Estimates, from a fitted model

For each compound: ML-estimated band gap [eV]; ML-estimated modulus of compression [GPa]; ML-estimated formation enthalpy [eV/atom]
Ga1.9Sn0.1Te: 0.9, 39.0, -0.30
MgSbSe2Cl: 1.8, 33.5, -1.0
Tl2ZrF2(SeO3)2: 3.9, 32.3, -1.8
Zn0.24F0.76 (space group P6_3/mmc, no. 194): 3.6, 32.9, -2.0
Ca0.2Cd0.8O: 2.7, 138, -1.7
Na2Cd3Te4: 2.0, 25.3, -0.67
Mg2Sn0.4C0.6: 0.72, 67, -0.14
CuC0.97S0.99N0.99Br0.03: 3.9, 39.1, 0.16
Na0.5Sn0.4Ge0.6Pb1.75S4: 1.9, 32.1, -0.59
Ge0.9Sn0.1O2: 4.4, 140, -1.9
Sn0.84Mg0.16O2: 4.0, 198, -2.1
Ba0.1TiCd0.9O3: 3.4, 175, -2.6
NaMgS (space group P6_3/mmc, no. 194): 2.4, 40.2, -1.2
CoC2(SO)2: 2.8, 20.9, -0.60
Bi1.99Ba0.01Se3 (space group R-3m, no. 166): 0.28, 40.9, -0.30
TlSb2O4H: 2.9, 23.6, -1.2